Rough figures, taken from calculations and perturbed at random

- 4H-SiC, phosphorus replacing a carbon atom paired with sulfur replacing a carbon atom: approximate HSE06 ε(+1/0) above the valence band maximum 3.26 eV
- tetragonal GeO2, As on Ge's site next to Si on Ge's site: approximate HSE06 +1/-1 level relative to the VBM 3.07 eV